# A fitted model's guesses for known or invented materials (not first-principles results)

| crystal | symmetry | theory | vibrational Helmholtz free energy at 600 K [meV atom⁻¹] |
|---|---|---|---|
| SrHgF4 | I41/amd | ML-DFT-r2SCAN | -138 |
| OsGaGe | P4/nmm | ML-DFT-r2SCAN | -155 |
| Al2Ge2O5(OH)4 | Cc | ML-r2SCAN+rVV10 | 60 |
| GaBiO4 | P21/c | ML-DFT-r2SCAN | -49 |
| Cd(HF)2(AsF6)2 | P-1 | ML-r2SCAN+rVV10 | -45 |
| CaYNiTeS2 | P2 | ML-DFT-r2SCAN | -158 |
| K4MgZn3O6 | P43212 | ML-DFT-r2SCAN | -102 |
| CaIn4NiSn2O12 | Cmce | ML-r2SCAN+U | -53 |
| ZnSiSb2 | R3m | ML-DFT-r2SCAN | -174 |
| NaYF4 | P3121 | ML-DFT-r2SCAN | -94 |
| CdV2(P2O7)2 | P-1 | ML-r2SCAN+U | -2 |
| AlIn7H8O16 | P2/m | ML-r2SCAN+U | 35 |
| CrBaMoO6 | P42nm | ML-r2SCAN+U | -57 |
| Mn3Sc2O8 | C2/m | ML-r2SCAN+U | -24 |
| CsAsO3NH3 | P21/c | ML-DFT-r2SCAN | 48 |
| PbSnMoO6 | P42nm | ML-r2SCAN+U | -63 |
| BaSrMg2F8 | R-3c | ML-DFT-r2SCAN | -101 |
| AgInSe2 | I-42d | ML-DFT-r2SCAN | -228 |
| NdRe2 | P63/mmc | ML-DFT-r2SCAN | -209 |
| BaPrAuS3 | Cmcm | ML-r2SCAN+rVV10 | -189 |
| Bi2(SeO3)3 | P21/c | ML-DFT-r2SCAN | -85 |
| V3CdSiO10 | P-1 | ML-DFT-r2SCAN | -24 |
| In2ZrBr6 | P4/mnc | ML-r2SCAN+rVV10 | -271 |
| Ag3NbSe4 | P-43m | ML-r2SCAN+rVV10 | -206 |